* MnGa2S4 (I-42m): ML-r2SCAN+rVV10 and r2SCAN largest shear piezoelectric strain coefficient 4.5 pC/N
* Mg4Cd2Te3Se3 (P-4, No. 81): ML-DFT-r2SCAN largest shear piezoelectric strain coefficient 9.3 pC/N
* InGeWO6 (P42nm, No. 102): ML-r2SCAN+U and HSE06 largest shear piezoelectric strain coefficient 2.50 pC/N
* rubidium potassium gold arsenide Rb3KAu2As2 (Pm, No. 6): ML-r2SCAN+rVV10 and r2SCAN largest shear piezoelectric strain coefficient 9.6 pC/N
* PbGe2Se6 (R3, No. 146): ML-r2SCAN+rVV10 and r2SCAN largest shear piezoelectric strain coefficient 19.7 pC/N
* HfNbCrFe3O10 (P42nm, No. 102): ML-r2SCAN+U and HSE06 largest shear piezoelectric strain coefficient 5.3 pC/N
* BaCaHgSb2 (Cmc21): ML-r2SCAN+rVV10 and r2SCAN largest shear piezoelectric strain coefficient 14.7 pC/N
* thallium copper tantalum telluride Tl3Cu3Ta2Te8 (C2, No. 5): ML-r2SCAN+rVV10 and r2SCAN largest shear piezoelectric strain coefficient 10.5 pC/N
* BaCa3Cu2Ge5Te4S7 (P1, No. 1): ML-DFT-r2SCAN largest shear piezoelectric strain coefficient 37 pC/N
* V2Hf2O9 (Cc): ML-DFT-r2SCAN largest shear piezoelectric strain coefficient 10.6 pC/N
* CaAlGeH (P3m1): ML-DFT-r2SCAN largest shear piezoelectric strain coefficient 14.4 pC/N
* SiTe6C8Se3 (Cm, No. 8): ML-r2SCAN+rVV10 and r2SCAN largest shear piezoelectric strain coefficient 8.5 pC/N
* BeGa4P4S (R3m): ML-DFT-r2SCAN largest shear piezoelectric strain coefficient 1.66 pC/N
* mercury zinc telluride Hg2ZnTe3 (Imm2, No. 44): ML-DFT-r2SCAN largest shear piezoelectric strain coefficient 4.6 pC/N
* CrTeP2Pd3O13 (P42nm, No. 102): ML-r2SCAN and PBEsol+U largest shear piezoelectric strain coefficient 4.2 pC/N
* sodium strontium aluminum arsenide Na3Sr3AlAs4 (P63mc, No. 186): ML-r2SCAN+rVV10 and r2SCAN largest shear piezoelectric strain coefficient 9.8 pC/N
* Sr7H12Br2 (P-6, No. 174): ML-DFT-r2SCAN largest shear piezoelectric strain coefficient 4.4 pC/N
* BaSrCaSbAs (Pm, No. 6): ML-r2SCAN+rVV10 and r2SCAN largest shear piezoelectric strain coefficient 9.4 pC/N
* tin molybdenum oxide SnMoO4 (I41md, No. 109): ML-r2SCAN+U and HSE06 largest shear piezoelectric strain coefficient 2.59 pC/N
* Zr3Sc2Nb3InO18 (P42nm): ML-r2SCAN+U and HSE06 largest shear piezoelectric strain coefficient 2.68 pC/N
* CaZnB2O5 (C2, No. 5): ML-DFT-r2SCAN largest shear piezoelectric strain coefficient 21.7 pC/N
* Ca3MgCd2W6O24 (I-4m2, No. 119): ML-DFT-r2SCAN largest shear piezoelectric strain coefficient 3.21 pC/N
* Ag2Al2TeS3 (C2): ML-DFT-r2SCAN largest shear piezoelectric strain coefficient 14.4 pC/N
* Li2CaHfF8 (I-4): ML-DFT-r2SCAN largest shear piezoelectric strain coefficient 4.1 pC/N
* Sr3LaNbMgO8 (Amm2, No. 38): ML-r2SCAN+U and HSE06 largest shear piezoelectric strain coefficient 6.8 pC/N
* ZnTlAlTe2Se2 (P1, No. 1): ML-r2SCAN+rVV10 and r2SCAN largest shear piezoelectric strain coefficient 10.7 pC/N
* B2N2Se (P2): ML-DFT-r2SCAN largest shear piezoelectric strain coefficient 3.25 pC/N
* titanium cobalt aluminum antimonide Ti2Co2AlSb (I-42d, No. 122): ML-DFT-r2SCAN largest shear piezoelectric strain coefficient 11.5 pC/N
* Cu2In2Te3Si (C2, No. 5): ML-r2SCAN+rVV10 and r2SCAN largest shear piezoelectric strain coefficient 3.11 pC/N
* gallium aluminum phosphide Ga7AlP8 (F-43m, No. 216): ML-r2SCAN+rVV10 and r2SCAN largest shear piezoelectric strain coefficient 1.39 pC/N
* Cs4TaPbC2O9 (P63, No. 173): ML-r2SCAN+U largest shear piezoelectric strain coefficient 8.2 pC/N
* Pt6Zn3As4S12 (R3, No. 146): ML-DFT-r2SCAN largest shear piezoelectric strain coefficient 5.1 pC/N